Surrogate-model predictions

formula & functional & remark & result \\
\hline
Cu3Au(111) deposited on La2SiO5(−101) (X1 oxyorthosilicate structure) & surrogate r2SCAN+rVV10 & this method failed a lab check: a work of adhesion's change between two substrates & work of separation (WoS) 0.95 J m-2 \\
Pnnm CrB4(100) on F-43m GaP(110) & surrogate r2SCAN+rVV10 & this method failed a lab check: work of separation & work of interfacial separation 2.9 J m-2 \\
triclinic HfZrO4(001) [baddeleyite (001)]/monoclinic ScNbO4(110) interface & surrogate r2SCAN+rVV10 & - & work of interfacial separation 1.64 J m-2 \\
cubic ZnS(111)A/trigonal HfSe2(0001) interface & surrogate r2SCAN+rVV10 & - & work of interfacial separation 0.28 J m-2 \\
cubic YZn(110)/half-Heusler YNiSb(110) interface & surrogate r2SCAN+rVV10 & this method failed a lab check: work of separation & work of interfacial separation 2.23 J m-2 \\
P63/mmc Ti(10-10) on Pnma Sr2Si(001) & surrogate r2SCAN+rVV10 & this method failed a lab check: work of separation & work of interfacial separation 1.81 J m-2 \\
Fm-3m Pb(100) on Pm-3m LaPd3(110) & surrogate r2SCAN+rVV10 & - & work of interfacial separation 2.36 J m-2 \\
fluorite-type NiSi2(111)/trigonal Co2AlSi2(11-20) interface & surrogate r2SCAN+rVV10 & - & work of interfacial separation 2.56 J m-2 \\
monoclinic PbTi3O7(001)/rhombohedral RbTmS2(0001) interface & surrogate r2SCAN+rVV10 & - & work of interfacial separation 0.66 J m-2 \\
CrB-type TaB(010)/rhombohedral Bi2Te2Se(0001) interface & surrogate r2SCAN+rVV10 & this method failed a lab check: work of separation & work of interfacial separation 2.09 J m-2 \\
La(111) on PdCoO2(01−12) (delafossite structure) & surrogate r2SCAN+rVV10 & this method has passed no lab check, and failed one on pairs that react & work of separation (WoS) 3.29 J m-2 \\
rhombohedral KYS2(10-14)/rhombohedral ZnPdF6(01-12) interface & surrogate r2SCAN+rVV10 & - & work of interfacial separation 0.92 J m-2 \\